Machine-learning estimates (not calculations):

CsBa2Gd5O10 (P21/m); ML-r2SCAN; static dielectric constant: 20
YSc3Te6 (Fdd2); ML-r2SCAN+rVV10 and HSE06; static dielectric constant: 20
Sr3Al2N4 (Pnna); ML-r2SCAN; static dielectric constant: 19
Cs4Ca3O9 (Cm); ML-r2SCAN0; static dielectric constant: 9